Note: every value here is a machine-learned estimate of the named method's result; none was calculated or measured. Some random noise has been added.

The short answer is that the surrogate DFT-r2SCAN dopant segregation energy for the B_Si substitutional defect at the interface of SiGe(001) with an overlayer of Hf<sub>5</sub>Ge<sub>3</sub> (remark: an idealized interface) is -1.12 eV.
Estimated best-site segregation energy for an extra silver atom between lattice sites at the boundary between Si(001) and a film of LaPd<sub>3</sub> (remark: an idealized interface) (surrogate DFT-r2SCAN): about -2.49 eV.
Based on surrogate DFT-r2SCAN, the segregation energy (final minus initial energy as the dopant leaves the semiconductor interior for the best interface site) for an interface between a-TiZrO<sub>4</sub> and Ge(001) containing substitutional zinc (remark: an idealized interface; a learned potential made the glass) is estimated at -0.74 eV.
The solute segregation energy (energy with the dopant at its preferred interface site less that with it in the semiconductor) obtained with surrogate DFT-r2SCAN for aluminum at a site normally held by Si at the interface of Si(111) with an overlayer of Mg (remark: an idealized interface) is -1.04 eV.
For substitutional germanium at the buried interface of PtSn<sub>2</sub>-covered Si(001) (remark: an idealized interface), the segregation energy (final minus initial energy as the dopant leaves the semiconductor interior for the best interface site) at the surrogate DFT-r2SCAN level of theory is 0.1 eV.
The value we adopt for the surrogate DFT-r2SCAN interfacial dopant segregation energy of a-Ta<sub>0.8</sub>Zr<sub>0.2</sub>O<sub>2.4</sub> on SiGe<sub>3</sub>(001) with substitutional magnesium on the Si site at the interface (remark: an idealized interface; a learned potential made the glass) is about -1.74 eV.
We consider one tungsten atom in an interstitial position at the a-Ga<sub>0.9</sub>Al<sub>0.1</sub>O<sub>1.5</sub>/Si(001) interface (remark: an idealized interface; a learned potential made the glass), for which the surrogate DFT-r2SCAN bulk-to-interface segregation energy is about -0.28 eV.
When one selenium atom in place of a host Ge atom at the interface that Ge(111) forms with Gd<sub>3</sub>Si<sub>5</sub> (AlB2 type with ordered vacancies) (remark: an idealized interface) is treated with surrogate DFT-r2SCAN, the interface segregation energy (lowest-energy interface site minus semiconductor bulk site) is -2.7 eV.
For reference, the surrogate DFT-r2SCAN interfacial segregation energy (energy at the preferred interface site, taking the semiconductor interior as zero) for a substitutional magnesium atom where NbGe<sub>2</sub> meets Si(111) (remark: an idealized interface) is about -2.7 eV.
Property: solute segregation energy (energy with the dopant at its preferred interface site less that with it in the semiconductor); system: TaRh<sub>3</sub> on SiGe(001) with one sulfur atom in place of a host Si atom at the interface (remark: an idealized interface); surrogate DFT-r2SCAN value: about -1.1 eV.
Method: surrogate DFT-r2SCAN; property: dopant segregation energy (best interface site relative to the semiconductor interior, negative if the interface is preferred); structure: the sulfur-on-Si substitution at the buried interface of ScGe-covered Si(001) (remark: an idealized interface); value: about -4.2 eV.
